{"formula": "Li7SbO6", "sg": "R3", "xc": "ML-r²SCAN", "remark": "without LO-TO splitting", "maximum zone-center phonon frequency (no LO-TO splitting) [cm⁻¹]": 698}
{"formula": "monolayer PdSe2 on MoSi2(110)", "xc": "ML-r2SCAN+rVV10 with HSE06 band edges", "remark": "this method failed a lab check", "Schottky barrier to the conduction band [eV]": 0.82}
{"formula": "InZnAsTe", "sg": "No. 160", "case": "Sn substituting for In (Sn_{In})", "xc": "ML-DD-RSH-CAM", "remark": "further charges may be stable", "(0/+1) defect level above the top of the valence band [eV]": 1.18}
{"formula": "Ba in Pt at 550 K", "xc": "ML-r²SCAN", "intergranular segregation free energy [eV]": -1.98}